# Neural-network predictions for possibly hypothetical materials

CrInScF₆ (space group C2)
functional: ML-r2SCAN+U and HSE06
ε(0): 11.0

Mg2B5O9I·H2O (space group P1)
functional: ML-r2SCAN
ε(0): 6.12

Pb3P2S8 (space group R3m)
functional: ML-r2SCAN and r2SCAN+rVV10
ε(0): 22.8

Be₅HgSi₆As₁₂ (space group I4̄)
functional: ML-r2SCANh
ε(0): 11.4

MgSb₂Se₄ (space group P3̄)
functional: ML-r2SCAN and r2SCAN+rVV10
ε(0): 18.5

Ti₃Na₂O₇ (space group P2₁/m)
functional: ML-r2SCAN
ε(0): 27.2

NaGa2Cu2SiSe5 (space group Cmc21)
functional: ML-r2SCAN
ε(0): 11.4

Tl₃NaCs₂Cl₆ (space group C2/m)
functional: ML-r2SCAN and r2SCAN+rVV10
ε(0): 10.9

Mo₂O₅ (space group P2₁/m)
functional: ML-r2SCAN and r2SCAN+rVV10
ε(0): 15.3

Ag₃Al₅B₄P₂O₂₀ (space group P1̄)
functional: ML-r2SCAN
ε(0): 7.5

Mo₂AlNaO₈ (space group P3̄m1)
functional: ML-r2SCAN
ε(0): 6.9

Cu₂Gd₂LaSrSbO₁₀ (space group P1̄)
functional: ML-r2SCAN+U, with HSE06's ε∞
ε(0): 20.6

Sr₃RaO₄ (space group Pm3̄m)
functional: ML-PBE0
ε(0): 34.4

Ta₂Mg₅CaCs₆Sb₂₀ (space group Cm)
functional: ML-r2SCANh
ε(0): 13.1

BeSe (space group Fm3̄m)
functional: ML-r2SCAN
ε(0): 31.0

Be₄As₂S (space group Fd3̄m)
functional: ML-HSEsol
ε(0): 12.5

ScGa3(BO3)4 (space group Pc)
functional: ML-r2SCAN
ε(0): 11.0

AuLaBaTeS₂ (space group P1̄)
functional: ML-r2SCAN and r2SCAN+rVV10
ε(0): 15.5

HfAg₄S₄ (space group I4̄2m)
functional: ML-r2SCAN and r2SCAN+rVV10
ε(0): 8.2

TiBi₂S₅ (space group Cmc2₁)
functional: ML-HSEsol
ε(0): 51.3

BaSr(PO4)F (space group Cc)
functional: ML-r2SCAN
ε(0): 10.5

GdB₃O₆ (space group Ibam)
functional: ML-r2SCAN
ε(0): 8.6

PbLi₂SiSe₂S₂ (space group C2)
functional: ML-r2SCAN and r2SCAN+rVV10
ε(0): 28.7

MoFeMn₂O₆ (space group P1)
functional: ML-r2SCAN+U and HSE06
ε(0): 26.8

Sc₂SrTe₄ (space group P6₃)
functional: ML-r2SCANh
ε(0): 17.8

RbAlBr4 (space group Pnma)
functional: ML-r2SCAN and r2SCAN+rVV10
ε(0): 5.41

TiBa₂SiP₄ (space group C2/m)
functional: ML-r2SCAN
ε(0): 19.3

Zn₂Si₅O₁₂ (space group P1)
functional: ML-r2SCAN
ε(0): 4.59

PuNa₃O₄ (space group Cmmm)
functional: ML-r2SCAN+U and HSE06
ε(0): 10.5

ZnSO₃·H₂O (space group P2₁/c)
functional: ML-r2SCAN and r2SCAN+rVV10
ε(0): 6.7

ReAg₃O₄Se (space group P1)
functional: ML-HSE06
ε(0): 8.2

TcGa₆InSi₈O₂₈ (space group P1)
functional: ML-r2SCAN
ε(0): 8.1